Machine-learning estimates, not calculations

We ran ML-predicted r²SCAN+rVV10 on KCuO2 (010) [Cmcm] covered by MgGeP2 (101) [I-42d] and found that its W_sep is 1.42 J/m2.